Approximate values from a learned model (not first-principles results):

- amorphous 64.9SiO₂-20.3Y₂O₃-10.8Al₂O₃-4.1Ta₂O₅ (mol%): ML-DFT (r2SCAN) (remark: a learned potential made the glass) formation energy -3.22 eV/atom
- amorphous Si₂₂Te₆₂S₁₆: ML-r2SCAN+D3 (remark: a learned potential made the glass) formation energy -0.11 eV/atom
- amorphous 62SiO₂-38TiO₂ (mol%): ML-DFT (r2SCAN) (remark: a learned potential made the glass) formation energy -2.94 eV/atom
- amorphous Hf₃₂Ga₁₃Te₅₅: ML-r2SCAN+D3 (remark: a learned potential made the glass) formation energy -0.69 eV/atom
- amorphous Te₁₆Al₇Se₇₇: ML-r2SCAN+D3 (remark: a learned potential made the glass) formation energy -0.04 eV/atom
- amorphous Ge₂₇Ta₁₄Se₃₅Te₂₄: ML-r2SCAN+D3 (remark: a learned potential made the glass) formation energy -0.28 eV/atom
- amorphous 83SiO₂-9.9Y₂O₃-7Al₂O₃ (mol%): ML-DFT (r2SCAN) (remark: a learned potential made the glass) formation energy -3.08 eV/atom
- amorphous S56Ta22Sr22 oxynitride with 32% N: ML-DFT (r2SCAN) (remark: a learned potential made the glass) formation energy -2.03 eV/atom
- amorphous 50.9SrO-24.2Al₂O₃-24.8SiO₂ (mol%): ML-DFT (r2SCAN) (remark: a learned potential made the glass) formation energy -3.18 eV/atom
- amorphous 42.5SiO₂-19.7Y₂O₃-18.9Al₂O₃-18.9Ta₂O₅ (mol%): ML-DFT (r2SCAN) (remark: a learned potential made the glass) formation energy -3.20 eV/atom
- amorphous Ge₂₀As₁₁Si₆S₆₃: ML-r2SCAN+D3 (remark: a learned potential made the glass) formation energy -0.29 eV/atom
- amorphous Ge₁₉Sb₅₁Te₃₀: ML-r2SCAN+D3 (remark: a learned potential made the glass) formation energy 0.04 eV/atom
- amorphous Ge₁₈Si₁₄Se₄₉Te₁₉: ML-r2SCAN+D3 (remark: a learned potential made the glass) formation energy -0.20 eV/atom
- amorphous 52.7Y₂O₃-47.3SiO₂ (mol%): ML-DFT (r2SCAN) (remark: a learned potential made the glass) formation energy -3.47 eV/atom
- amorphous As₃₇Ge₉Si₁₄Se₄₀: ML-r2SCAN+D3 (remark: a learned potential made the glass) formation energy -0.11 eV/atom
- amorphous Al43Si36Sr21 oxynitride with 21% N: ML-DFT (r2SCAN) (remark: a learned potential made the glass) formation energy -2.69 eV/atom
- amorphous Mg42La37Hf13Sb8 oxide: ML-DFT (r2SCAN) (remark: a learned potential made the glass) formation energy -3.09 eV/atom
- amorphous Si96Ta4 oxide: ML-DFT (r2SCAN) (remark: a learned potential made the glass) formation energy -2.92 eV/atom
- amorphous Y59Si34La7 oxide: ML-DFT (r2SCAN) (remark: a learned potential made the glass) formation energy -3.47 eV/atom
- amorphous Ge₁₂Ga₁₁Se₅₈Te₁₉: ML-r2SCAN+D3 (remark: a learned potential made the glass) formation energy -0.18 eV/atom
- amorphous 58.2SiO₂-21.3La₂O₃-20.6Ta₂O₅ (mol%): ML-DFT (r2SCAN) (remark: a learned potential made the glass) formation energy -3.19 eV/atom
- amorphous Ge56Sc31Sr13 oxynitride with 20% N: ML-DFT (r2SCAN) (remark: a learned potential made the glass) formation energy -2.34 eV/atom
- amorphous Mg36Si33Al25Sc6 oxynitride with 28% N: ML-DFT (r2SCAN) (remark: a learned potential made the glass) formation energy -2.45 eV/atom
- amorphous As15Ge13Si8Te64: ML-r2SCAN+D3 (remark: a learned potential made the glass) formation energy 0.07 eV/atom